Si0.57Ti0.43O0.8N0.8 glass | ML-r2SCAN with HSE06's shift (remark: a learned potential made the glass; this method failed a lab check) | estimated Tauc gap: 3.33 eV
Sr2WRe3(01-12) surface [R-3] | ML-DFT (r2SCAN) | work function φ: 2.72 eV
Bi2Ir2O7(111) contact to SnO(001) | ML-r2SCAN+rVV10 with HSE06 band edges (remark: this method failed a lab check) | Schottky barrier Φn: -0.25 eV
TaTi3 [P4/mmm] | ML-PBEsol with spin–orbit coupling | ρ(300 K): 66 uOhm cm
amorphous SiO2 with an Y3Au metal gate | ML-DFT (r2SCAN) (remark: a learned potential made the glass; this method failed a lab check) | gate electrode EWF: 3.23 eV
Sc2O3-SiO2 glass (46 mol% Sc2O3, balance SiO2) | ML-r2SCAN+rVV10 (remark: a learned potential made the glass) | dens.: 3.26 g/cm³
amorphous Ti0.8La0.2O1.63N0.18 on top of AlGaAs2 | ML-r2SCAN with hybrid band edges (remark: a learned potential made the glass; this method failed a lab check) | ΔEc (Ti0.8La0.2O1.63N0.18 minus AlGaAs2): 0.02 eV
amorphous Zr61Ta27Si12 | ML-DFT (r2SCAN) (remark: a learned potential made the glass) | dens.: 8.64 g/cm³
Pd(001) bonded to MoB(112) (α-MoB type) | ML-r2SCAN+rVV10 (remark: this method failed a lab check) | interfacial work of separation: 4.28 J/m²
Ag2PbF6 [P4_2/mnm] | ML-DFT (r2SCAN) | estimated bandgap energy: 0.55 eV
Ge46S36Te15Se3 glass | ML-r2SCAN with HSE06's shift (remark: a learned potential made the glass; this method failed a lab check) | estimated Tauc gap: 0.82 eV
Ni(111) bonded to MoSi-terminated Mo5Si3(110) (W5Si3 type) | ML-r2SCAN+rVV10 (remark: this method failed a lab check) | interfacial work of separation: 4.55 J/m²
amorphous Al2O3 with a crystalline TaZrC2 metal gate, interfacial oxygen 4.5 nm⁻² | ML-DFT (r2SCAN) (remark: a learned potential made the glass; this method failed a lab check) | gate electrode EWF: 3.79 eV
Ag2ZnGeSe2S2(001) surface [P1] | ML-DFT (r2SCAN) | γ_surf: 0.34 J/m²
C6H8CdN10O4 [C2/c] | ML-DFT (r2SCAN) | static relative permittivity: 4.75
ScNi2 on ZnS(110) | ML-DFT (r2SCAN) | interface energy: -0.21 J/m²
C10H14N2O4(100) surface [P-1], from the bulk band edges | ML-hybrid DFT (HSE06) | ionization potential (IP): 6.21 eV
amorphous Sb29As7Te41S23 | ML-r2SCAN+rVV10 (remark: a learned potential made the glass) | Young's modulus E: 20.3 GPa
BaCaTe2 [I4_1/amd], point defect v_{Ca}, growth conditions giving the lowest defect formation energy | ML-r2SCAN+rVV10 with HSE06 band edges (remark: further charges may be stable) | formation energy (EF = Eg/2): 1.02 eV
LaBiNbO6 [P21/c] | ML-r2SCAN+rVV10 | estimated bandgap energy: 0.91 eV
SrLaBS4(320) surface [P2_1/m] | ML-DFT (r2SCAN) | γ_surf: 0.42 J/m²
Mn3Fe3CoB6Rh [P2_1] | ML-DFT (r2SCAN) | bulk modulus B: 233 GPa
CaPtGeSi [P3] | ML-DFT (r2SCAN) | ΔEf: -0.82 eV per atom
gallium orthophosphate(100) surface [I-4], from the bulk band edges | ML-DFT (r2SCAN) | ionization potential (IP): 10.15 eV
Be4Te3O [P-1] | ML-HSE06 with spin-orbit coupling where it matters, averaged at 300 K, over all directions | ⟨mh*⟩ (HSE06): 0.41 mₑ
amorphous Ge0.6Sr0.4O1.6 on top of InSb | ML-r2SCAN with hybrid band edges (remark: a learned potential made the glass; this method failed a lab check) | ΔEc (Ge0.6Sr0.4O1.6 minus InSb): 2.33 eV
monolayer ZrSe2/ZrSiTe interface | ML-r2SCAN+rVV10 with HSE06 band edges (remark: this method failed a lab check) | Schottky barrier Φn: 0.28 eV
Ta4V8SnAs7C8(11-1) surface [P2_1/m] | ML-DFT (r2SCAN) | work function φ: 4.50 eV
Fe6TeO12 [R-3], point defect O_{i}, growth conditions giving the lowest defect formation energy | ML-r2SCAN with HSE06 band edges (remark: further charges may be stable) | formation energy (EF = Eg/2): 3.21 eV
AgMg(110) bonded to MgWO4(010) (wolframite type) | ML-r2SCAN+rVV10 (remark: this method failed a lab check) | interfacial work of separation: 0.71 J/m²
SrTiV2O8 [Im-3], point defect Va_{Sr}⁰, Sr-rich | ML-DFT (r2SCAN) | formation energy: 11.25 eV
CdCl in bilayer form | ML-r2SCAN+rVV10 (remark: this method failed a lab check) | work of adhesion: 0.224 J/m²